formula & space group & theory & highest LO frequency of the IR-active modes [1/cm] \\
\hline
AlMg$_{2}$NaTe$_{4}$ & I$\bar{4}$2m & ML-r2SCAN and r2SCAN+rVV10 & 335 \\
B$_{3}$K$_{5}$Na$_{4}$O$_{9}$ & C2/c & ML-DFT-r2SCAN & 1310 \\
O$_{8}$SnSr$_{7}$ & R3m & ML-r2SCAN+rVV10 and r2SCAN & 507 \\
Mg$_{4}$O$_{3}$S & Pnma & ML-r2SCAN and r2SCAN+rVV10 & 707 \\
CsNH2 & P-1 & ML-DFT-r2SCAN & 3397 \\
Se2Ca3 & R-3 & ML-DFT-r2SCAN & 248 \\
CaSeSi & Pc & ML-r2SCAN+rVV10 and r2SCAN & 434 \\
GeS$_{4}$Sr$_{3}$ & Pmn2$_{1}$ & ML-r2SCAN and r2SCAN+rVV10 & 316 \\
AgMgSbSe$_{3}$ & Cm & ML-r2SCAN+rVV10 and r2SCAN & 306 \\
Ag$_{2}$Al$_{2}$Cl$_{14}$HgSn & Pmc2$_{1}$ & ML-r2SCAN+rVV10 and r2SCAN & 520 \\
FNPdSeSn & Pnma & ML-r2SCAN and r2SCAN+rVV10 & 820 \\
As$_{3}$Mn$_{8}$O$_{18}$Pa & C2 & ML-PBEsol+U & 821 \\
Br$_{3}$GdO$_{3}$Y$_{2}$ & Pbcm & ML-r2SCAN and r2SCAN+rVV10 & 617 \\
As$_{2}$Hg & I4$_{1}$22 & ML-r2SCAN+rVV10 and r2SCAN & 238 \\
CoNbO$_{4}$ & I4$_{1}$md & ML-r2SCAN+U and HSE06 & 841 \\
Ca$_{2}$O$_{16}$Pd$_{3}$Ti$_{3}$V & P$\bar{1}$ & ML-r2SCAN+U and HSE06 & 841 \\